Estimated by a model fitted to DFT

Within surrogate r2SCAN, Sn migration by the interstitial mechanism in SiC (P63mc) (4H, charge +1) is found to have a migration barrier of 3.1 eV. Within surrogate r2SCAN, Bi diffusing interstitially in Al2O3 (aluminium oxide) (C2/m) (θ-phase, +3 charge state) is found to have a migration barrier of 1.57 eV.